Estimates for ideal, clean interfaces

## Li(110) on NiGe(111) (MnP structure)
surrogate r2SCAN+rVV10 results
remark: this method has passed no lab check, and failed one on pairs that react
work of separation: 2.01 J m⁻²

## film of Pd (111) on orthorhombic perovskite-type LaScO$_3$ (010)
surrogate r2SCAN+rVV10 results
remark: this method failed a lab check: a work of adhesion's change between two substrates
work of separation: 1.44 J m⁻²